These calculated values have been blurred a little, so none is exact.

According to approximate HSE06 hybrid DFT, the (+5/+3) CTL below the CBM for N_O–F_O in cubic scandium(III) oxide (Ia-3) (remark: the host may rearrange around F_O–N_O(+5)) equals 5.13 eV.
In this work, the (+2/+1) CTL below the CBM for V_O–N_O in corundum (aluminium oxide) at the approximate HSE06 hybrid DFT level is about 6.8 eV.
In approximate HSE06 hybrid DFT, the (0/−1) CTL below the CBM associated with the Y_Al defect in corundum (aluminium oxide) (remark: at or just beyond a band edge in HSE06) is about -0.6 eV.
The table lists the approximate HSE06 hybrid DFT (0/−1) CTL below the CBM for Hf on Zr's site next to a vacancy of O in monoclinic ZrO2 (P21/c) as about 0.56 eV.
Estimated (+3/+2) CTL below the CBM for Sc_Zr–N_O in m-zirconium oxide (remark: the host may rearrange around N_O–Sc_Zr(+3)) (approximate HSE06 hybrid DFT): about 4.08 eV.
According to approximate HSE06 hybrid DFT, the (+1/0) CTL below the CBM for V_O–Al_Ti in rutile titania (P4₂/mnm) (remark: sensitive to the host's soft mode) equals about 0.00 eV.
